Estimated by a model fitted to DFT

hexagonal Pr(0001)/hexagonal Hf3Al3C5(0001) interface
functional: ML-r2SCAN+rVV10
work of separation: 2.5 J/m²

B2 NdZn(110)/ε-Ni3N(11-21) interface
functional: ML-r2SCAN+rVV10
work of separation: 3.32 J/m²

TiSi2(001) [Cmcm]/hexagonal close-packed Lu(0001) interface
functional: ML-r2SCAN+rVV10
work of separation: 3.31 J/m²

orthorhombic Y4C5(010)/hexagonal Li3P(10-10) interface
functional: ML-r2SCAN+rVV10
remark: this method failed a lab check: work of separation
work of separation: 1.29 J/m²

trigonal ZrTe2(0001)/rutile-type IrO2(100) interface
functional: ML-r2SCAN+rVV10
work of separation: 0.44 J/m²

I4/mcm Mo5Ge3(101) on Pbam Ca2SnO4(010)
functional: ML-r2SCAN+rVV10
remark: this method failed a lab check: work of separation
work of separation: 2.34 J/m²

C2221 Y3TaO7(100) on Pnma GeS(001)
functional: ML-r2SCAN+rVV10
work of separation: 1.19 J/m²

orthorhombic Mo2C(010)/MgCu2-type HfMo2(111) interface
functional: ML-r2SCAN+rVV10
work of separation: 5.34 J/m²

WC-type ZrTe(10-10)/orthorhombic CsS(101) interface
functional: ML-r2SCAN+rVV10
remark: this method failed a lab check: work of separation
work of separation: 0.27 J/m²

orthorhombic Ru2Si(010)/face-centered cubic Au(100) interface
functional: ML-r2SCAN+rVV10
work of separation: 3.08 J/m²

FeSi-type PdGa(100)/cotunnite-type BaH2(001) interface
functional: ML-r2SCAN+rVV10
remark: this method failed a lab check: work of separation
work of separation: 1.1 J/m²

hexagonal WN(10-12)/cubic YPt3(100) interface
functional: ML-r2SCAN+rVV10
work of separation: 5.29 J/m²